Machine-learning estimates, not calculations

Formula & Space group & System & Functional & Result \\
\hline
monoclinic HfO2 & P21/c & vacancy of Hf next to interstitial N & ML-estimated HSE06 & binding energy in the neutral charge state 4.99 eV \\
alpha-GaN & - & V_Ga vacancy paired with a Be_i interstitial & ML-HSE06 & energy lowering upon pairing, v_Ga(-2) + Be_i(+2) → v_Ga–Be_i(0) 4.72 eV \\